At the ML-r2SCAN+rVV10 level, Sr₃Ni₄In₇(112) in #12 shows an E_vac − EF of 3.56 eV.

According to ML-DFT-r2SCAN, amorphous SiO₂/HfO₂ with a mixed-oxide dipole layer (50% P, 50% Cs, 3.6×10¹⁴ cations/cm²) (remark: a learned potential made the glass; this method failed a lab check; the HfO2 is largely crystalline) has a Vt shift of -1.277 V.

At the ML-r2SCAN with HSE06 band edges level, a Nb_Sn center in Zn₂SnSiN₄ in #31 (remark: further charges may be stable) shows a (+/0) thermodynamic transition level above the valence band edge of 2.38 eV.

At the ML-DFT-r2SCAN level, one carbon and one nitrogen atom with their lattice sites swapped in Y₂(CN₂)₃ in #12 (charge: 0) shows a defect formation energy E_form of a closely spaced antisite pair of 2.77 eV.

According to ML-r2SCAN+rVV10, cubic Ir(110) on top of trigonal Ag₂BaS₂(0001) (remark: this method failed a lab check) has a separation work of 2.04 J/m².

At the ML-DFT-r2SCAN level, the dilute limit of Sr doping in bcc Nb shows a solution energy relative to the elemental solute of 3.37 eV.

At the ML-r2SCAN+rVV10 level, tetragonal Bi₂OS₂(001) on top of ε-GaSe(0001) (remark: this method failed a lab check) shows a separation work of 0.29 J/m².

At the ML-r2SCAN with HSE06 band edges level, Co/Si(110) (remark: this method failed a lab check) shows an n-type Schottky barrier of 0.58 eV.

At the ML-DFT-r2SCAN level, Ca₂CrPaSe₆ in #14 shows an effective mass (holes) of 1.10 m₀.

According to ML-r2SCAN+rVV10 with HSE06 band edges, cubic GaAs(100) on an orthorhombic perovskite NaMgF₃(010) substrate has a band offset VBM(GaAs) − VBM(NaMgF₃) of 5.73 eV.

At the ML-DFT-HSE06 level, a C_N center in Sr₇GeN₆ in #60 (remark: further charges may be stable) shows a (+/0) thermodynamic transition level above the valence band edge of 0.70 eV.

According to ML-r2SCAN+rVV10 with HSE06 band edges, Ga(010) on LiF(001) has an n-type Schottky barrier of 6.44 eV.